At the ML-DFT (r2SCAN) level, Rb3Si19B4(210) surface [#218] shows a work function of 3.8 eV.
At the ML-DFT (r2SCAN) level, Cr3VTe8(102) surface [#5] shows a work function of 5.1 eV.
According to ML-DFT (r2SCAN), LaFeCuAl5(001) surface [#44] has a work function of 3.4 eV.
According to ML-DFT (r2SCAN), the (011) surface of Cs3RbGd16S20 [Immm] has a work function of 2.2 eV.
At the ML-DFT (r2SCAN) level, the (201) surface of TiMg [P4/mmm] shows a work function of 3.8 eV.
According to ML-DFT (r2SCAN), Cr2Pd3Sn(131) surface [#12] has a work function of 4.5 eV.
At the ML-DFT (PBEsol) level, Ti2InN(10-10) surface [#194] shows a work function of 3.9 eV.
At the ML-DFT (r2SCAN) level, PtZn4(121) surface [#87] shows a work function of 4.7 eV.